ML estimates for possibly hypothetical materials (not calculations):

formula & space group & case & theory & remark & result \\
\hline
interface of In$_{0.125}$Al$_{0.625}$Ga$_{0.25}$As$_{0.4375}$P$_{0.5625}$ with In$_{0.25}$Al$_{0.75}$As$_{0.625}$P$_{0.375}$, (001) orientation, at the in-plane lattice constant of Si$_{0.5}$Ge$_{0.5}$ & - & - & ML-HSE06 with spin–orbit coupling & this method failed a lab check & CBO (In$_{0.25}$Al$_{0.75}$As$_{0.625}$P$_{0.375}$ − In$_{0.125}$Al$_{0.625}$Ga$_{0.25}$As$_{0.4375}$P$_{0.5625}$) 0.00 eV \\
BeGa$_2$Ge$_2$O$_8$ & C2/c, #15 & - & ML-r²SCAN & - & predicted bandgap 3.46 eV \\
Li$_6$Mn$_2$O$_7$ & P-1, #2 & temperature: 300 & ML-r²SCAN & - & average lattice thermal conductivity κ$_L$ at 300 K without isotope scattering (Boltzmann transport equation, r2SCAN) 7.9 W m-1 K-1 \\
Ca2Pd3Ag & R-3m & - & ML-r²SCAN & - & modulus of elasticity in shear 35.3 GPa \\